Estimates for ideal, clean interfaces

crystal & method & remark & work of interfacial separation [J m-2] \\
\hline
Pnnm PtO2(100) on F-43m ScPdSb(110) & surrogate r2SCAN+rVV10 & - & 3.66 \\
I4/mmm SnF4(001)/Pnma PbCl2(100) & surrogate r2SCAN+rVV10 & - & 0.21 \\
Pm-3m YPt3(111)/Fm-3m Pd(100) & surrogate r2SCAN+rVV10 & - & 3.5 \\
Pm-3n V3Sb(100) on P42/mnm Bi2MgO6(100) & surrogate r2SCAN+rVV10 & this method failed a lab check: work of separation & 6.11 \\
P63/mmc Cr2AlC(0001)/Fdd2 Y3Ge5(010) & surrogate r2SCAN+rVV10 & - & 3.34 \\
P63/mmc Co(0001)/Fm-3m TiC(100) & surrogate r2SCAN+rVV10 & - & 3.47 \\
P-6m2 NbN(10-10) on Fd-3m ZnGa2O4(110) & surrogate r2SCAN+rVV10 & this method failed a lab check: work of separation & 1.16 \\
R-3m RbDyS2(10-14)/R-3m KLuS2(10-14) & surrogate r2SCAN+rVV10 & - & 1.15 \\
P3121 IrGe4(0001)/P63mc GaN(0001)B & surrogate r2SCAN+rVV10 & this method failed a lab check: work of separation & 2.91 \\
I4/mmm NbPd3(001)/P21/m ZrS3(001) & surrogate r2SCAN+rVV10 & this method failed a lab check: work of separation & 2.16 \\
Fm-3m InTe(110) on Pm-3m FeRh(110) & surrogate r2SCAN+rVV10 & - & 2.02 \\
Fm-3m PtIn2(111) on P63/mmc WSe2(0001) & surrogate r2SCAN+rVV10 & this method failed a lab check: work of separation & 0.46 \\